# Neural-network predictions for materials that may not exist

Be2InAsTe2 (#9), (010) face
functional: ML-r2SCAN+rVV10
valence band maximum below the vacuum level: 5.32 eV

ZnPdO3 (#166), (0001) face
functional: ML-r2SCAN
valence band maximum below the vacuum level: 6.90 eV

C7H15ClN2O (#4), (100) face
functional: ML-r2SCAN
valence band maximum below the vacuum level: 5.81 eV

FeCd2HgS4 (#121), (102) face
functional: ML-r2SCAN
valence band maximum below the vacuum level: 5.35 eV

Al4TaN5 (#156), (11-20) face
functional: ML-r2SCAN
valence band maximum below the vacuum level: 4.00 eV

Cs4Co3Cl10 (#64), (010) face
functional: ML-r2SCAN
valence band maximum below the vacuum level: 5.24 eV

C14H13N3O3 (#9), (31-2) face
functional: ML-r2SCAN
valence band maximum below the vacuum level: 5.41 eV

AgScO2 (P-3m1), (01-11) surface
functional: ML-r2SCAN
valence band maximum below the vacuum level: 5.11 eV

Ti3O3N2 (#2), (1-10) face
functional: ML-r2SCAN
valence band maximum below the vacuum level: 6.27 eV

CrSbTe2S (Fdd2), (013) surface
functional: ML-r2SCAN+rVV10
valence band maximum below the vacuum level: 4.94 eV

Sr2EuSbO6 (#33), (100) face
functional: ML-r2SCAN
valence band maximum below the vacuum level: 4.63 eV

RbNaTiO3 (Cmcm), (110) surface
functional: ML-r2SCAN
valence band maximum below the vacuum level: 4.02 eV